Cu₁₀Hg₂Sb₄Se₁₃ shows an ML-estimated band gap of around 1.2 eV.

MnSn(FeO₃)₂ shows an ML-estimated band gap of around 1.3 eV.

SiTa0.17Nb0.83Te3 shows an ML-estimated band gap of around 0.01 eV.

In₀.₀₉Ga₀.₉₁N [P6₃mc] shows an ML-estimated band gap of around 2.8 eV.